ML estimates for materials that may not exist (not simulated directly)

crystal; space group; case; theory; remark; result
BaSb₂O(BO₃)₂; P6₃/m; -; ML-r²SCAN+rVV10; -; shear modulus 27.0 GPa
amorphous Ge33As13Te31Se23; -; -; ML-r²SCAN+D3; a learned potential made the glass; formation energy 0.00 eV/atom
Mo2B on Cd2SeTe(001); -; -; ML-r²SCAN; -; interface energy 1.59 J/m²
LaSe₂; P2₁/c; As_Se center, in the growth that favours it most; ML-r²SCAN+rVV10 with HSE06 band edges; further charges may be stable; formation energy with Fermi level in mid gap 0.09 eV
crystalline W3HfC4 on amorphous Al2O3 with 4.5 O/nm² between them; -; -; ML-r²SCAN; "a learned potential made the glass; this method failed a lab check"; effective work function 4.29 eV
Al₀.₅₆₂₅Ga₀.₄₃₇₅As₀.₈₇₅Sb₀.₁₂₅/In₀.₃₁₂₅Al₀.₆₈₇₅As₀.₂₅P₀.₇₅ heterojunction, strained to GaAs (001); -; -; ML-HSE06 + spin-orbit coupling; this method failed a lab check; electron barrier from the first layer into the second -0.25 eV
LaCa₂Si₄ (1 1 0) surface; Immm; -; ML-r²SCAN; -; work function 3.33 eV
Sr0.5Pb0.5SnO3/Ba0.5Sr0.5HfO3 on PbHfO3(001); -; -; an ML model of a dielectric-dependent hybrid + spin-orbit coupling; this method failed a lab check; electron barrier from the first layer into the second 2.03 eV
cubic TiRu (100) on top of trigonal Si₃N₄ (101̄0); -; -; ML-r²SCAN+rVV10 with HSE06 band edges; this method failed a lab check; electron barrier 3.58 eV
Y₉CdTaMo₅O₃₂; P2; -; ML-r²SCAN+U; -; shear modulus 55 GPa
Sr₂SeO; R3̄m; -; ML-r²SCAN+rVV10; -; predicted band gap 2.67 eV
NbB/InAlP₂ (110) interface; -; -; ML-r²SCAN; -; interface energy 1.37 J/m²
BeSnAs₂; P4̄2c; -; ML-G0W0 with spin-orbit coupling; -; predicted band gap 1.13 eV
β-Al1.25Ga0.75O3/β-Al0.75In0.5Ga0.75O3 on β-Ga2O3(010); -; -; an ML model of a dielectric-dependent hybrid + spin-orbit coupling; this method failed a lab check; electron barrier from the first layer into the second -1.34 eV
Rb₅AuCl₄; Ia3̄; -; ML-r²SCAN+rVV10; -; bulk modulus 16.5 GPa
Ge3PdAl4; P4/mmm; -; ML-r²SCAN; -; phonon-limited resistivity at 300 K 21.5 μΩ cm
cubic Na (110)/cubic MgAu (110) junction; -; -; ML-r²SCAN+rVV10; this method failed a lab check; work of separation 1.08 J/m²
CaY₂ZrO₆; R3; -; ML-r²SCAN; -; hole mass 5.2 m_e
YCoHg4S2O5; Ibca; interstitial Co; ML-HSE; further charges may be stable; transition level above valence band (+1/0) 1.59 eV
amorphous Hf69Zr19Ti12 oxide; -; -; ML-r²SCAN+rVV10; a learned potential made the glass; density 8.15 g/cm³
Sr₂ZrNbS₆ (1 1 1) surface; Fm3̄m; -; ML-r²SCAN; -; work function 3.84 eV
BiSeI; R-3c; -; ML-r²SCAN and r²SCAN+rVV10; -; electronic permittivity 9.3
BDyO₃ (0 0 1) surface; Pnma; from the bulk band edges; ML-HSE; 4f levels left out; ionization energy 6.57 eV
BiSb3Te6; R-3m; Ni on Te's site; ML-HSE; further charges may be stable; transition level above valence band (0/-1) 0.12 eV